{"compound": "Al4CuSi4AgPd3Ru3", "space_group": "I4mm", "method": "ML-r²SCAN", "G [GPa]": 75}
{"compound": "amorphous As46Ga31Al17Zn6 oxide", "method": "ML-r²SCAN+rVV10", "remark": "a learned potential made the glass", "mass per unit volume [g/cm3]": 4.30}